Calculated results with some random noise added

Q: What does approximate HSE06 give for Mg on Hf's site next to Sr on Hf's site in HfO2 (Pca21)?
A: The association energy (Mg_Hf²⁻ + Sr_Hf²⁻ → (Mg_Hf-Sr_Hf)⁴⁻, positive means attraction) is -0.96 eV.